compound	space group	functional	reflectance below the gap
SrSb2O6	P63/mcm	ML-DFT (r2SCAN)	0.08
Mg5BeN4	Pmmn	ML-hybrid DFT (HSE06)	0.13
BaAuSH	Cmme	ML-hybrid DFT (HSE06)	0.17
NdTi7Mn2SbO17	P2221	ML-r2SCAN and HSE06	0.16
ReTeSe	F4̄3m	ML-DFT (r2SCAN)	0.36
Sr₃Cr₂O₆	Pbam	ML-DFT (r2SCAN)	0.13
SmTiO₃Cl	C2/m	ML-DFT (r2SCAN)	0.12
CoSn₂F₆	P4₂/nmc	ML-hybrid DFT (HSE06)	0.07
Cd₃BeSe₄	I4̄2m	ML-hybrid DFT (HSE06)	0.18
Ba₃ZnPu₂O₉	P3̄m1	ML-DFT (r2SCAN)	0.16
CuCoS2	R-3m	ML-DFT (r2SCAN)	0.30
K₃SbO₃S	P2₁/m	ML-hybrid DFT (HSE06)	0.060
Pb₆TiSe₈	Fm3̄m	ML-r2SCAN and r2SCAN+rVV10	0.35
In4TeS5	Pmmn	ML-hybrid DFT (HSE06)	0.21
Rb2PdAs2O7	C2/c	ML-hybrid DFT (HSE06)	0.061
Sn₅Te₃S₂F₃₀	R3̄	ML-r2SCAN+U and HSE06	0.050